Within ML-r²SCAN with spin–orbit coupling, CsKNaPO4 (R3) is found to have a conduction-band spin-splitting coefficient α of 0.0560 eV Å. triclinic Sb9H8O4Se (P-1) was studied in ML-r²SCAN with spin–orbit coupling, where its conduction-band spin-splitting coefficient α equals 0.0000 eV Å. triclinic C7H12N2O3 (P-1) was studied in ML-r²SCAN with spin–orbit coupling, where its conduction-band spin-splitting coefficient α equals 0.0000 eV Å. monoclinic Y2OCl3 (C2/m) was studied in ML-r²SCAN with spin–orbit coupling, where its conduction-band spin-splitting coefficient α equals 0.0000 eV Å. monoclinic Ca18BiTe12Au3 (P2_1/c) was studied in ML-r²SCAN with spin–orbit coupling, where its conduction-band spin-splitting coefficient α equals 0.0000 eV Å. Within ML-r²SCAN with spin–orbit coupling, Pb(OH)Cl (C2/m) is found to have a conduction-band spin-splitting coefficient α of 0.0000 eV Å. Within ML-r²SCAN with spin–orbit coupling, TlRh(MoO4)2 (C2/m) is found to have a conduction-band spin-splitting coefficient α of 0.0000 eV Å. Within ML-r²SCAN with spin–orbit coupling, monoclinic ScSb2S4Br (C2/m) is found to have a conduction-band spin-splitting coefficient α of 0.0000 eV Å. Within ML-r²SCAN with spin–orbit coupling, triclinic CaMgAl2Se5 (P1) is found to have a conduction-band spin-splitting coefficient α of 0.0603 eV Å. cubic caesium iodide (CsI) (Pm-3m) was studied in ML-r²SCAN with spin–orbit coupling, where its conduction-band spin-splitting coefficient α equals 0.0000 eV Å. monoclinic BaLa4Si5O17 (P2_1/m) was studied in ML-r²SCAN with spin–orbit coupling, where its conduction-band spin-splitting coefficient α equals 0.0000 eV Å. Within ML-r²SCAN with spin–orbit coupling, monoclinic H8PbAuC12O8 (C2/m) is found to have a conduction-band spin-splitting coefficient α of 0.0000 eV Å. orthorhombic Mg3MnTe4 (Pmn2_1) was studied in ML-r²SCAN with spin–orbit coupling, where its conduction-band spin-splitting coefficient α equals 0.0935 eV Å. Within ML-r²SCAN with spin–orbit coupling, triclinic B18H26K2N2Si4S4 (P-1) is found to have a conduction-band spin-splitting coefficient α of 0.0000 eV Å. Within ML-r²SCAN with spin–orbit coupling, triclinic Cs3RbLi6I3Cl7 (P-1) is found to have a conduction-band spin-splitting coefficient α of 0.0000 eV Å. Within ML-r²SCAN with spin–orbit coupling, Rb2KZn2F7 (P-1) is found to have a conduction-band spin-splitting coefficient α of 0.0000 eV Å.